Q: What does ML-r²SCANh give for MgCrVO4 (space group Imma)?
A: The formation enthalpy is -2.76 eV/atom.

Task: estimate the ML-r²SCAN+rVV10 result for Rb10Ac27Tl2Sb15Se26 (space group C2).
Answer: formation enthalpy -1.76 eV/atom